ML-DFT-r2SCAN gives Tb3MnB7 in Cmcm a compression modulus of 160 GPa.